Estimates for ideal, clean interfaces

Crystal; Theory; Remark; Work of separation [J/m²]
ScRh₃(100)/manganese aluminum (001) interface; ML-estimated r²SCAN+rVV10; -; 5.71
platinum(001) coating on B-terminated yttrium diboride (0001); ML-estimated r²SCAN+rVV10; this method has passed no lab check, and failed one on pairs that react; 5.29
bismuth(0001)/tetragonal yttrium disilicide (101) interface; ML-estimated r²SCAN+rVV10; -; 0.74
Fe₃Al₂Si₄(010)/nickel germanide (001) interface; ML-estimated r²SCAN+rVV10; -; 2.97
HfPdSn(100)/Mg₂PN₃(100) interface; ML-estimated r²SCAN+rVV10; -; 1.12
YZn(110)/Nb₅N₆(0001) interface; ML-estimated r²SCAN+rVV10; -; 2.39
Fm-3m Ag(110) on R32 Ni3Se2(01-12); ML-estimated r²SCAN+rVV10; -; 1.14
P63/mmc Nb4AlC3(0001) on P63/mmc Tb(0001); ML-estimated r²SCAN+rVV10; -; 3.16
YMg(100)/tetragonal yttrium disilicide (103) interface; ML-estimated r²SCAN+rVV10; -; 2.59
KErTe₂(0001)/thorium diselenide (001) interface; ML-estimated r²SCAN+rVV10; -; 0.56
Pm-3n Cr3Si(110) on P6/mmm NbAu2(10-10); ML-estimated r²SCAN+rVV10; -; 5.27
CaTi₂O₄(010)/magnesium fluoride (110) interface; ML-estimated r²SCAN+rVV10; this method failed a lab check: work of separation; 1.1